# Estimates from a network trained on simulations for materials that may not exist (not simulated directly)

We ran ML-r²SCAN on Hf6Cr2CuRuPt2 (space group R-3m) and found that its plasma frequency along the direction where it is lowest is 2.7 eV.

We ran ML-r²SCAN on Ca8InGaRh (space group P-6m2) and found that its plasma frequency along the direction where it is lowest is 2.0 eV.

When YZn15GaFe4Ni5 (space group Pmmn) is calculated with ML-r²SCAN, the plasma frequency along the direction where it is lowest is 2.3 eV.

We ran ML-r²SCAN on LaMg (space group Imma) and found that its plasma frequency along the direction where it is lowest is 2.9 eV.

We ran ML-r²SCAN on Ca3Pd3Ag (space group Cmcm) and found that its plasma frequency along the direction where it is lowest is 3.4 eV.

When Zr4Nb2AlZn6Ni3 (space group Pmmn) is calculated with ML-r²SCAN, the plasma frequency along the direction where it is lowest is 1.5 eV.

We ran ML-r²SCAN on TiCoP2 (space group Pmmm) and found that its plasma frequency along the direction where it is lowest is 3.4 eV.

When Ru4Ni5 (space group Immm) is calculated with ML-r²SCAN, the plasma frequency along the direction where it is lowest is 3.5 eV.

We ran ML-r²SCAN on AgCu4Zn2 (space group I4/mmm) and found that its plasma frequency along the direction where it is lowest is 6.7 eV.

We ran ML-r²SCAN on FePd15Sn4 (space group P4/mmm) and found that its plasma frequency along the direction where it is lowest is 1.7 eV.

When Pt5V2 (space group C2/c) is calculated with ML-r²SCAN, the plasma frequency along the direction where it is lowest is 1.9 eV.

We ran ML-r²SCAN on Mo2Ni5AlB2 (space group P-1) and found that its plasma frequency along the direction where it is lowest is 2.3 eV.